Estimates for ideal, clean interfaces

{"formula": "I4/mmm Ba2ZnN2(110) on P63/mmc InGaO3(0001)", "xc": "ML-estimated r2SCAN+rVV10", "work of separation per unit area [J/m^2]": 1.74}
{"formula": "Im-3m Cr(100) on P6/mmm TaB2(10-12)", "xc": "ML-estimated r2SCAN+rVV10", "work of separation per unit area [J/m^2]": 3.7}
{"formula": "Ce(111)–BaO-terminated cubic perovskite-structured BaZrO₃(001) interface", "xc": "ML-estimated r2SCAN+rVV10", "remark": "this method failed a lab check: a work of adhesion's change between two substrates", "interface separation energy [J/m^2]": 1.19}
{"formula": "ZrGe(110) deposited on Y₂C(101̄4)", "xc": "ML-estimated r2SCAN+rVV10", "work of separation per unit area [J/m^2]": 1.97}
{"formula": "ZrMo₂O₈(001) deposited on CuGaSe₂(110)", "xc": "ML-estimated r2SCAN+rVV10", "work of separation per unit area [J/m^2]": 0.52}
{"formula": "CsICl₂(011̄2) deposited on BaSiO₃(001)", "xc": "ML-estimated r2SCAN+rVV10", "work of separation per unit area [J/m^2]": 0.29}
{"formula": "ScGe₂(010) deposited on CsAu(100)", "xc": "ML-estimated r2SCAN+rVV10", "remark": "this method failed a lab check: work of separation", "work of separation per unit area [J/m^2]": 1.14}
{"formula": "CrB(010) deposited on ZrGe(001)", "xc": "ML-estimated r2SCAN+rVV10", "work of separation per unit area [J/m^2]": 3.44}